crystal, theory, remark, unrelaxed work of separation [J/m²]
crystalline RuScN2 on amorphous ZrO2 with 2 O/nm² between them, ML-r²SCAN, a learned potential made the glass, 3.82